Properties predicted by machine learning for materials that may not exist (not simulated directly).

formula  functional  remark  Schottky barrier height for electrons [eV]
silicon(111)/V$_3$Pt interface, with H segregation  ML-r2SCAN with HSE06 band edges  this method failed a lab check  0.48